Estimated by a model fitted to DFT

At the ML-estimated r²SCAN+rVV10 level, the scheelite hafnium germanate (001)/rhombohedral gallium oxide (10-11) interface shows a work per unit area to separate the interface into two free surfaces of 1.9 J m-2.
At the ML-estimated r²SCAN+rVV10 level, the rhombohedral nickel carbide (10-14)/D0a Cu3Al(100) interface shows a work per unit area to separate the interface into two free surfaces of 3.6 J m-2.